Rough figures, taken from calculations and perturbed at random.

The short answer is that the approximate r2SCAN meta-GGA energy barrier for three-dimensional migration for La hopping between interstitial positions in ZnS (F-43m, zinc-blende, 3+ charge state) is 0.8 eV.
The short answer is that the approximate r2SCAN meta-GGA migration barrier along [0 0 1] for Hf hopping between interstitial positions in Si₃N₄ (P6₃/m, β-phase, 2+ charge state, unpaired electrons: 2) is about 0.6 eV.
Based on approximate HSE06 hybrid DFT, the energy barrier for three-dimensional migration for vanadium migration by the interstitial mechanism in SrTiO3 (I4/mcm, tetragonal, charge +5) is estimated at about 2.05 eV.
As for Pt migration by the interstitial mechanism in SiO2 (P3221, α-quartz, charge 0), the migration barrier along [0 0 1] with approximate r2SCAN meta-GGA comes out at about 1.0 eV.
System: He hopping between interstitial positions in MoS₂ (P6₃/mmc, bulk 2H, neutral charge state); functional: approximate HSE06 hybrid DFT; migration energy barrier E_m parallel to the (0 0 1) plane: 0.45 eV.
Our approximate r2SCAN meta-GGA estimate of the migration energy barrier E_m parallel to the (0 0 1) plane for Co hopping between interstitial positions in WSe₂ (P6₃/mmc, bulk 2H, neutral charge state, unpaired electrons: 1) (remark: At the lowest form or the saddle a carrier is only weakly bound, and spreads over much of the supercell) is about 0.6 eV.
